At the ML-r2SCAN level, crystalline SiZrN2 on amorphous Al2O3 with 4.5 O/nm² between them (remark: a learned potential made the glass; this method failed a lab check) shows a metal gate effective work function of 4.36 eV.

According to ML-r2SCAN, NaLi2TlF6 (C2/c) has a hole eff. mass of 9.3 m_e.

At the ML-r2SCAN level, tetragonal Zn3In4Al (I4/mmm) shows a heat of formation of 0.12 eV/atom.

According to ML-r2SCAN+U, rhombohedral Ca33Zn4PbO38 (R3) has a shear modulus of 71 GPa.

According to ML-r2SCAN+rVV10 with HSE06 band edges, a titanium-for-zinc substitution (TiZn) in tetragonal MgCd2ZnTe4 (I-4) (remark: further charges may be stable) has a (0/-1) thermodynamic transition level above the valence band edge of 2.35 eV.

At the ML-r2SCAN+U level, the (010) orthorhombic KLaRh2O6 surface (Pmn2_1) shows an E_vac − E_F of 5.09 eV.

At the ML-r2SCAN+rVV10 level, glassy Si–B–N (24 at.% Si, 51 at.% B and 25 at.% N, density 2.298 g/cm³) (remark: a learned potential made the glass) shows an energy of formation ΔE_f of -0.24 eV/atom.

At the ML-PBE0 level, triclinic Hg3SrLa8F32 (P1) shows a total (electronic + ionic) dielectric constant of 14.2.

According to ML-r2SCAN, the (101) monoclinic Hg2Zn2TeSe3 surface (C2) has an E_vac − E_VBM of 5.63 eV.

At the ML-r2SCAN+rVV10 level, the (010) monoclinic CsAgAu2Se2 surface (C2/m) shows a γ_surf of 0.34 J/m2.

At the ML-r2SCAN+rVV10 with HSE06 band edges level, N on Se's site in Se (P3121) (remark: further charges may be stable) shows a (0/-1) thermodynamic transition level above the valence band edge of 0.61 eV.

According to ML-r2SCAN, tetragonal MnIr4 (I4/m) has a shear modulus of 182 GPa.

According to ML-r2SCAN, trigonal MnIn2SiNi2Sn2 (P3m1) has a heat of formation of -0.12 eV/atom.

At the ML-HSE06 level, hexagonal SnNb3O6 (P6_3/mcm) shows a predicted electronic band gap of 0.00 eV.

At the ML-r2SCAN+rVV10 with HSE06 band edges level, strontium oxide (001) (rock salt structure) covered by copper(001) shows a Schottky barrier Φ_n of 2.20 eV.

According to ML-r2SCAN, a-HfSiO4 covered by Sn3Pt (remark: a learned potential made the glass) has a rigid work of separation of 0.24 J/m2.

According to ML-r2SCAN, quasi-harmonic to first order, monoclinic LaAl5Fe4Ir3 (C2/c) has a r²SCAN orientation-averaged coefficient of linear thermal expansion at 300 K of 8.8 ×10⁻⁶ K⁻¹.

According to ML-r2SCAN, glassy B0.18Se0.46S0.36 (remark: a learned potential made the glass) has a total dielectric constant (electronic + ionic) of 6.20.

At the ML-r2SCAN level, the (001) monoclinic Hg2OCl2 surface (P2_1/c) shows an E_vac − E_VBM of 7.13 eV.

At the ML-r2SCAN+rVV10 with HSE06 band edges level, a film of R-3m NaScO2(10-14) on F-43m gallium antimonide (110) shows a VBM of NaScO2 relative to GaSb of -2.65 eV.

At the ML-r2SCAN level, a-Al2O3 covered by Pt3Ca, interfacial oxygen 4.5 nm⁻² (remark: a learned potential made the glass; this method failed a lab check) shows a metal gate effective work function of 4.81 eV.

According to ML-r2SCAN, cubic La2MgAl4Pt6Au3 (F-43m) has a shear modulus of 29.2 GPa.

According to ML-r2SCAN, CaIrF6 (R-3) (remark: without LO-TO splitting) has a highest Γ-point phonon frequency of 629 cm⁻¹.

At the ML-HSE06 level, an iron-for-zinc substitution (FeZn) in rhombohedral zinc sulphide (R3m) (remark: further charges may be stable) shows a (+1/0) thermodynamic transition level above the valence band edge of 0.74 eV.